Estimated by a model fitted to DFT

Crystal & Functional & Ideal work of separation [J/m²] \\
\hline
Fm-3m LaSe(100) on P63/mmc Be(0001) & ML-predicted r2SCAN+rVV10 & 1.8 \\